Approximate values from a learned model for possibly hypothetical materials

## interface of SiGe (Ge content 12.5%) with Si0.1875Ge0.71875Sn0.09375, pseudomorphic on Si0.75Ge0.25(001)
ML-HSE06+SOC results
remark: this method failed a lab check
VBM of Si0.875Ge0.125 relative to Si0.1875Ge0.71875Sn0.09375: -0.89 eV

## P4/nmm Ba2OTe(001) on I4/mcm V5Si3(101)
ML-r²SCAN+rVV10 results
remark: this method failed a lab check
interfacial work of separation: 1.08 J/m²